These calculated values have been blurred a little, so none is exact

[approximate HSE06] monoclinic HfO2, Zr_Hf substitution beside indium on the hafnium site: 0/-1 thermodynamic level (from VBM) = 0.31 eV
[approximate HSE06] wurtzite GaN (P63mc), nearest-neighbor pair of an extra, interstitial H atom and substitutional Si on the Ga sublattice: binding energy at E_F = mid-gap = -0.69 eV
[approximate HSE06] bulk hexagonal BN, O_N substitutional defect immediately neighbouring the Si-on-B substitution: transition level above valence band (+1/0) = 2.57 eV
[approximate HSE06] alpha-Al2O3, Ca on Al's site next to a vacancy of O: binding energy (positive if they attract) (Ca_Al(0) + v_O(+2) → Ca_Al–v_O(+2)) = 1.54 eV